Properties predicted by machine learning for possibly hypothetical materials (not calculations):

[ML-r²SCAN] monoclinic NpLi2Rb2O4 in C2/m, no. 12: energy offset of the next same-spin conduction band = 0.10 eV
[ML-r²SCAN] orthorhombic Ru2BiYO7 in Imma, no. 74: energy offset of the next same-spin conduction band = 0.03 eV
[ML-r²SCAN] trigonal IrGaAlO6 in P-31c, no. 163: energy offset of the next same-spin conduction band = 0.02 eV
[ML-r2SCAN+U] hexagonal Cr5Cs2O13 in P6_3/mmc, no. 194: energy offset of the next same-spin conduction band = 0.00 eV
[ML-r2SCAN+U] triclinic CaCr2P4O14 in P-1, no. 2: energy offset of the next same-spin conduction band = 0.06 eV
[ML-r2SCAN+rVV10] orthorhombic S6H4CuN4O2 in P2_12_12_1, no. 19: energy offset of the next same-spin conduction band = 0.00 eV
[ML-r2SCAN+U] monoclinic OsFeGa3InSr2O12 in P2_1/c, no. 14: energy offset of the next same-spin conduction band = 0.00 eV
[ML-r2SCAN+rVV10] K3Y3NpS8 in R-3m: energy offset of the next same-spin conduction band = 0.02 eV
[ML-r2SCAN+U] triclinic Mn3Fe2YP6O24 in P1, no. 1: energy offset of the next same-spin conduction band = 0.27 eV
[ML-r2SCAN+U] monoclinic RuMnLi2O6 in C2, no. 5: energy offset of the next same-spin conduction band = 0.16 eV
[ML-r2SCAN+rVV10] triclinic C12H10Fe3N36Ag2 in P-1, no. 2: energy offset of the next same-spin conduction band = 0.02 eV
[ML-r2SCAN+rVV10] monoclinic C16H12VN8 in C2/c, no. 15: energy offset of the next same-spin conduction band = 0.01 eV
[ML-r2SCAN+rVV10] monoclinic Pu2KCs3Se6 in C2/m, no. 12: energy offset of the next same-spin conduction band = 0.01 eV
[ML-r2SCAN+U] trigonal Sc2Ni6O9 in P-31m, no. 162: energy offset of the next same-spin conduction band = 0.02 eV
[ML-r2SCAN+U] triclinic InCoF6 in P-1, no. 2: energy offset of the next same-spin conduction band = 0.09 eV
[ML-r2SCAN+U+rVV10] RbKFe2I8 in Pmc21: energy offset of the next same-spin conduction band = 0.00 eV
[ML-r²SCAN] GdPdSb in F-43m: energy offset of the next same-spin conduction band = 0.64 eV
[ML-r2SCAN+U] orthorhombic Pd3CoLi6F29 in Ima2, no. 46: energy offset of the next same-spin conduction band = 0.06 eV
[ML-r2SCAN+U] triclinic V6Mg11O26 in P-1, no. 2: energy offset of the next same-spin conduction band = 0.01 eV
[ML-r²SCAN] CsNpSbO6 in Imma: energy offset of the next same-spin conduction band = 0.18 eV
[ML-r2SCAN+U+rVV10] orthorhombic CoZnF4 in C222_1, no. 20: energy offset of the next same-spin conduction band = 0.61 eV
[ML-r2SCAN+U] monoclinic VSn7O16 in Cm, no. 8: energy offset of the next same-spin conduction band = 0.24 eV
[ML-r²SCAN] rhombohedral OsCa2Rb2O6 in R3, no. 146: energy offset of the next same-spin conduction band = 0.78 eV
[ML-r2SCAN+U] orthorhombic SnCrF7 in Cmme, no. 67: energy offset of the next same-spin conduction band = 0.15 eV
[ML-r2SCAN+U] BiIn2CrO6 in R3: energy offset of the next same-spin conduction band = 0.38 eV
[ML-r²SCAN] trigonal Pu2SnO6 in P-3m1, no. 164: energy offset of the next same-spin conduction band = 0.08 eV
[ML-r²SCAN] monoclinic ZnMnLiF6 in C2/c, no. 15: energy offset of the next same-spin conduction band = 0.01 eV
[ML-r2SCAN+U] triclinic RhCo3Ca6Se12 in P-1, no. 2: energy offset of the next same-spin conduction band = 0.04 eV
[ML-r²SCAN] Ca2NpN3 in Cmc21: energy offset of the next same-spin conduction band = 0.03 eV
[ML-r²SCAN] Sr2GdCu2TaO8 in P4/mmm: energy offset of the next same-spin conduction band = 0.06 eV
[ML-r2SCAN+rVV10] tetragonal C8H8I2CoN4 in I4_122, no. 98: energy offset of the next same-spin conduction band = 0.01 eV
[ML-r²SCAN] tetragonal Mo3Ni2CrO12 in P4/n, no. 85: energy offset of the next same-spin conduction band = 0.01 eV